Formula; Space group; System; Theory; Remark; Result
Ba5Bi6O18; R3, rhombohedral; (2-1-19) surface; ML-r2SCAN; -; surface energy σ 0.66 J/m²
cubic ZrRu(110)/half-Heusler DyNiSb(110); -; -; ML-r2SCAN+rVV10; this method failed a lab check; separation work 3.10 J/m²